Compound, Symmetry, Case, Functional, Remark, Result
Mg2Cd3Se5, I-4m2, F atom occupying a Se lattice site, "an ML model of the study of a defect (r²SCAN+rVV10, against HSE06's band edges, with one trapped carrier's self-interaction removed)", further charges may be stable, ΔHf of the defect at EF = E_VBM + Eg/2 in its most favorable growth limit 1.19 eV
Pd3As4, P-3m1, -, ML-r²SCAN+rVV10, -, formation energy -0.25 eV atom⁻¹
amorphous Al52W48 oxynitride with 50% N, -, -, ML-r²SCAN+rVV10, a learned potential made the glass, formation energy per atom -1.81 eV atom⁻¹
Ir (100)/PtAs2 (100), -, -, ML-r²SCAN+rVV10 with HSE06 band edges, this method failed a lab check, φBn 0.28 eV
48.4ZnO·46.3ZrO2·5.3Al2O3 glass, -, -, ML-r²SCAN with HSE06's shift, a learned potential made the glass; this method failed a lab check, predicted Tauc-plot optical bandgap 4.66 eV
Pd3Fe2S6, R-3, -, ML-DFT (r2SCAN), -, G 21.5 GPa
BeGa2SnSb4, P-421m, -, ML-DFT (r2SCAN), -, G 34.0 GPa
junction between Sr0.5Ca0.5SnO3 and Sr0.5Ca0.5Sn0.25Ti0.75O3 (substrate: Ba0.5Pb0.5Zr0.25Sn0.75O3(001)), -, -, an ML model of a dielectric-dependent hybrid + spin-orbit coupling, this method failed a lab check, ΔEv (Sr0.5Ca0.5SnO3 relative to Sr0.5Ca0.5Sn0.25Ti0.75O3) -0.67 eV
MgTi4V7Co3O19, I-4, -, ML-r²SCAN+U, -, valence-band hole effective mass 12.2 mₑ
Ti2N deposited on AlSb (110), -, -, ML-r²SCAN with HSE06 band edges, this method failed a lab check, φBn 0.94 eV
60.7ZrO2·19Bi2O3·20.2TiO2 glass, -, -, ML-r²SCAN+rVV10, a learned potential made the glass, formation energy per atom -2.94 eV atom⁻¹
junction between InGaP (25% In) and AlP (substrate: GaAs(001)), -, -, ML-HSE06 + spin-orbit coupling, this method failed a lab check, ΔEv (In0.25Ga0.75P relative to AlP) 0.51 eV
TaMn12, I4/mmm, (110) surface, ML-DFT (r2SCAN), -, vacuum work function 4.12 eV
CaLaCuS3, Pnma, -, ML-DFT (r2SCAN), -, me* 0.84 mₑ
PbTiO3/K0.5Na0.5NbO3 on CaHfO3(001), -, -, an ML model of a dielectric-dependent hybrid + spin-orbit coupling, this method failed a lab check, ΔEc (K0.5Na0.5NbO3 relative to PbTiO3) -0.37 eV
Ti2CrRh, P4/mmm, "neutral Cr vacancy defect, μ_Cr at the Cr-rich limit", ML-DFT (r2SCAN), -, formation energy 1.74 eV
amorphous SiO2/HfO2 with an oxide layer of 50% Ac and 50% In, -, -, ML-DFT (r2SCAN), a learned potential made the glass; this method failed a lab check; the HfO2 is largely crystalline, ΔVth -0.459 V
Ca2VWO6, C2/m, -, "ML-HSE06, on the structure from r²SCAN", -, ε∞ (HSE06) 7.41
Zr6Tc5Au (010), Immm, -, ML-DFT (r2SCAN), -, surface energy σ 2.20 J m⁻²
Hf3V8Sn, P3m1, -, ML-DFT (r2SCAN), -, G 30.8 GPa
SnO2 (110)/Tl2PtCl6 (100), -, -, ML-r²SCAN+rVV10, this method failed a lab check, separation work 0.40 J m⁻²
bcc Co, -, dilute-limit Ti incorporation, ML-DFT (r2SCAN), -, enthalpy of solution from the pure element -0.91 eV
Mn2SnC, P-4, -, ML-DFT (r2SCAN), -, bulk elastic modulus 87 GPa
ZrSiSe contact to monolayer InSe, -, -, ML-r²SCAN+rVV10 with HSE06 band edges, this method failed a lab check, φBn 0.83 eV